Surrogate-model predictions

ML-r2SCAN+rVV10 predicts that Ta(110)/MgWO₄(1̄11) (wolframite type) (remark: this method failed a lab check: a work of adhesion's change between two substrates) has a work of separation W_sep of 2.2 J/m2.